ML-r2SCAN meta-GGA predicts that CrRh2Cu in I4/mmm has an imaginary part of the dielectric constant due to interband transitions at 5 eV of 6.37. ML-r2SCAN meta-GGA predicts that Ti9Au2C6Cl4 in P63mc has an imaginary part of the dielectric constant due to interband transitions at 5 eV of 7.53. ML-r2SCAN meta-GGA predicts that Ba2SrGe2 in Immm has an imaginary part of the dielectric constant due to interband transitions at 5 eV of 4.90. ML-r2SCAN meta-GGA gives Sc4Rh12Al in Im-3m an imaginary part of the dielectric constant due to interband transitions at 5 eV of 8.24. ML-r2SCAN meta-GGA gives Hf2SnGe2 in P-1 an imaginary part of the dielectric constant due to interband transitions at 5 eV of 12.7. ML-r2SCAN meta-GGA gives Ca8NiIn2 in C2/m an imaginary part of the dielectric constant due to interband transitions at 5 eV of 3.20. ML-r2SCAN meta-GGA gives Nb2Ir2In3Al in Cm an imaginary part of the dielectric constant due to interband transitions at 5 eV of 11.8. ML-r2SCAN meta-GGA gives BaSr3Nb6Al4Fe in P3m1 an imaginary part of the dielectric constant due to interband transitions at 5 eV of 5.20.